According to ML-r2SCAN+rVV10, ZrTe2/monolayer ZrS3 has an ideal work of separation (unrelaxed) of 0.3 J/m^2.

According to ML-r2SCAN+rVV10, W(100)/monolayer GaTe has an ideal work of separation (unrelaxed) of 3.9 J/m^2.

According to ML-r2SCAN+rVV10, W(100)/monolayer TiS3 has an ideal work of separation (unrelaxed) of 6.1 J/m^2.

At the ML-r2SCAN+rVV10 level, Al(100)/monolayer HfSe2 shows an ideal work of separation (unrelaxed) of 0.4 J/m^2.

At the ML-r2SCAN+rVV10 level, TiSe2/monolayer HfS2 shows an ideal work of separation (unrelaxed) of 0.3 J/m^2.

At the ML-r2SCAN+rVV10 level, Co(0001)/monolayer MoS2 shows an ideal work of separation (unrelaxed) of 1.3 J/m^2.

According to ML-r2SCAN+rVV10, Zn(10-10)/monolayer PtTe2 has an ideal work of separation (unrelaxed) of 0.5 J/m^2.

At the ML-r2SCAN+rVV10 level, Fe(100)/monolayer ZrNCl shows an ideal work of separation (unrelaxed) of 0.7 J/m^2.

According to ML-r2SCAN+rVV10, Tl(0001)/monolayer MoSSe (S side down) has an ideal work of separation (unrelaxed) of 0.5 J/m^2.

According to ML-r2SCAN+rVV10, Ir(100)/monolayer SnSe has an ideal work of separation (unrelaxed) of 2.9 J/m^2.

At the ML-r2SCAN+rVV10 level, Ir(100)/monolayer MoSi2N4 shows an ideal work of separation (unrelaxed) of 0.5 J/m^2.

According to ML-r2SCAN+rVV10, monolayer InSe on VSe2 has an ideal work of separation (unrelaxed) of 0.2 J/m^2.